A fitted model's guesses for possibly hypothetical materials (not calculations).

Calculations on the nickel–vanadium anti-site defect pair in Heusler Ni2VGa (charge: 0) with ML-r2SCAN yield an antisite pair formation energy (nearby sites) of 0.29 eV.
Calculations on 1L hafnium disulfide contacted by Ti2CCl2 with ML-r²SCAN+rVV10 yield a work of separation without relaxation of 0.24 J m-2.